Neural-network predictions for known or invented materials.

Ca6Y9Mg2Pt3 (space group Pm-3m) by ML-r²SCAN → solar absorptance of an opaque sample 40.8 %
Y2Rh9Ge6 (space group P6/mmm) by ML-r²SCAN → Debye velocity 3.40 km/s
MgCuP₄O₁₂ (space group P1, #1), for T = 300 K by ML-r²SCAN → lattice thermal conductivity 2.47 W/(m K)
Cs₄Ca₂Zn₄SeS₇ (space group C2/m, #12), for T = 300 K by ML-r2SCAN+rVV10 → median v_g of heat-carrying phonons 1.84 km/s